Predictions of a model fitted to DFT for real and hypothetical materials (not simulated directly).

[ML-r²SCAN] crystalline Mo3WN4 on amorphous HfO2 with 7 O/nm² between them (remark: a learned potential made the glass; this method failed a lab check): Φ_m,eff = 5.35 eV
[ML-r²SCAN] SrHf in contact with a-HfSiO4 (remark: a learned potential made the glass; this method failed a lab check): Φ_m,eff = 3.65 eV
[ML-r²SCAN] LuPt in contact with a-SiO2 (remark: a learned potential made the glass; this method failed a lab check): Φ_m,eff = 3.51 eV
[ML-r²SCAN] Ni3Al on amorphous ZrO2 (remark: a learned potential made the glass; this method failed a lab check): Φ_m,eff = 4.17 eV
[ML-r²SCAN] AuSc on amorphous Al2O3 with 7 O/nm² between them (remark: a learned potential made the glass; this method failed a lab check): Φ_m,eff = 3.98 eV
[ML-r²SCAN] Ni3Ru in contact with a-SiO2 (remark: a learned potential made the glass; this method failed a lab check): Φ_m,eff = 4.33 eV
[ML-r²SCAN] Ag3Sn in contact with a-SiO2 (remark: a learned potential made the glass; this method failed a lab check): Φ_m,eff = 4.14 eV
[ML-r²SCAN] crystalline W3MoC4 in contact with a-Al2O3, with 2 interfacial O atoms per nm² (remark: a learned potential made the glass; this method failed a lab check): Φ_m,eff = 4.99 eV
[ML-r²SCAN] Ti3Sc on amorphous Al2O3 (remark: a learned potential made the glass; this method failed a lab check): Φ_m,eff = 3.55 eV
[ML-r²SCAN] Ru3Sc in contact with a-SiO2 (remark: a learned potential made the glass; this method failed a lab check): Φ_m,eff = 3.81 eV
[ML-r²SCAN] crystalline Zr3Pb on amorphous Al2O3 (remark: a learned potential made the glass; this method failed a lab check): Φ_m,eff = 3.69 eV
[ML-r²SCAN] Cu3Os in contact with a-SiO2 (remark: a learned potential made the glass; this method failed a lab check): Φ_m,eff = 4.05 eV